Approximate values from a learned model for known or invented materials.

Within ML-r2SCAN, the (21-31) surface of ScNb4Te8 [R3m] is found to have a r2SCAN-calculated adsorption energy E_ads for H2O of -1.08 eV.
The (11-1) surface of Hf3Be2C4 [C2/c] was studied in ML-r2SCAN, where its E_ads(O) from r2SCAN equals -0.88 eV.
The (010) face of Cu2ZnIn2Se5 [#8] was studied in ML-BEEF-vdW, on RPBE's structures, where its adsorption energy ΔE_S calculated with the BEEF-vdW functional equals 0.41 eV.
The (100) face of PdGa2Al [#63] was studied in ML-RPBE, where its adsorption energy of atomic nitrogen at the GGA-RPBE level equals 0.01 eV.
Within ML-r2SCAN, the (0001) face of Co2CuSnGe [#187] is found to have an E_ads(H) from r2SCAN of -0.71 eV.
The (210) face of CdTi4S8 [#216] was studied in an ML model of the study of adsorption in HSE06+D4 (starting from r2SCAN+rVV10's structures), where its S adsorption energy (HSE06+D4) equals -0.23 eV.
Within ML-RPBE, the (01-11) face of PdThSe2 [#156] is found to have an adsorption energy of atomic hydrogen at the GGA-RPBE level of 0.46 eV.
Within an ML model of the study of adsorption in HSE06 (starting from r2SCAN's structures), the (0001) surface of Ni4GaAl3 [P6/mmm] is found to have an oxygen adsorption energy calculated with the HSE06 hybrid functional of -0.59 eV.
Within ML-r2SCAN, the (010) face of zinc zirconate [#62] is found to have an E_ads(C) from r2SCAN of 4.38 eV.
The (100) face of DyFe4Co8 [#139] was studied in ML-r2SCAN, where its E_ads(F) from r2SCAN equals -1.92 eV.
Within ML-RPBE, the (152) face of InSiAs [#44] is found to have an adsorption energy of atomic oxygen at the GGA-RPBE level of -0.31 eV.
Within an ML model of the study of adsorption in HSE06 (starting from r2SCAN's structures), the (001) face of Rh2IrInB [#123] is found to have a sulfur adsorption energy calculated with the HSE06 hybrid functional of -1.85 eV.
Within an ML model of the study of adsorption in HSE06+D4 (starting from r2SCAN+rVV10's structures), the (010) face of OsTi [#62] is found to have a H adsorption energy (HSE06+D4) of -1.20 eV.
The (101) surface of SnAu [P4/mmm] was studied in an ML model of the study of adsorption in HSE06 (starting from r2SCAN's structures), where its fluorine adsorption energy calculated with the HSE06 hybrid functional equals -0.14 eV.
Within ML-RPBE, the (02-1) face of La5Hf2GaRu3 [#2] is found to have an OH adsorption energy (RPBE) of -2.01 eV.
The (110) face of GeRu2O6 [#136] was studied in an ML model of the study of adsorption in HSE06+D4 (starting from r2SCAN's structures), where its O adsorption energy (HSE06+D4) equals 1.99 eV.
The (100) face of MgZn3O4 [#215] was studied in an ML model of the study of adsorption in HSE06+D4 (starting from r2SCAN's structures), where its Cl adsorption energy (HSE06+D4) equals 0.13 eV.
The (001) surface of Nb2AlP3 [P4mm] was studied in an ML model of the study of adsorption in HSE06+D4 (starting from r2SCAN's structures), where its N adsorption energy (HSE06+D4) equals -0.58 eV.
Within ML-RPBE, the (010) face of Hf2NiZn3 [#8] is found to have an adsorption energy of atomic oxygen at the GGA-RPBE level of -2.60 eV.
The (110) face of Hf3ZrO8 [#111] was studied in an ML model of the study of adsorption in HSE06 (starting from r2SCAN's structures), where its fluorine adsorption energy calculated with the HSE06 hybrid functional equals 1.11 eV.
Within ML-BEEF-vdW, on RPBE's structures, the (10-11) surface of ReAu5Bi3Sn3As6 [P-3] is found to have an adsorption energy ΔE_H calculated with the BEEF-vdW functional of -0.04 eV.
The (110) face of Te2AlGe [#225] was studied in ML-RPBE, where its CO adsorption energy (RPBE) equals -0.29 eV.
The (110) face of Sc3GaO6 [#36] was studied in an ML model of the study of adsorption in HSE06 (starting from r2SCAN's structures), where its fluorine adsorption energy calculated with the HSE06 hybrid functional equals 1.16 eV.
Within ML-r2SCAN, the (130) surface of TaAu4Al [Cmmm] is found to have an E_ads(O) from r2SCAN of -1.52 eV.
Within ML-RPBE, the (11-20) surface of ZrTiCrFeSi2 [P3m1] is found to have an adsorption energy of atomic carbon at the GGA-RPBE level of 1.23 eV.
Within ML-RPBE, the (110) face of V12Au3Ge [#47] is found to have a CO adsorption energy (RPBE) of -2.41 eV.
The (112) face of AuPaO4 [#140] was studied in ML-r2SCAN, where its r2SCAN-calculated adsorption energy E_ads for H2O equals -1.33 eV.
Within an ML model of the study of adsorption in HSE06 (starting from r2SCAN's structures), the (130) face of Ca2BeN2 [#36] is found to have a sulfur adsorption energy calculated with the HSE06 hybrid functional of -1.74 eV.
The (111) face of Ti3W13 [#221] was studied in ML-RPBE, where its adsorption energy of atomic hydrogen at the GGA-RPBE level equals -0.77 eV.
Within an ML model of the study of adsorption in HSE06+D4 (starting from r2SCAN's structures), the (131) face of Y7CuS5 [#63] is found to have an E_ads of CH3 (HSE06+D4) of -0.29 eV.
The (131) face of ZnCu2Ga3 [#65] was studied in an ML model of the study of adsorption in HSE06+D4 (starting from r2SCAN's structures), where its E_ads of OH (HSE06+D4) equals -0.15 eV.
The (112) surface of Ca2NiSn3 [Cm] was studied in an ML model of the study of adsorption in HSE06+D4 (starting from r2SCAN+rVV10's structures), where its E_ads of CO (HSE06+D4) equals -1.74 eV.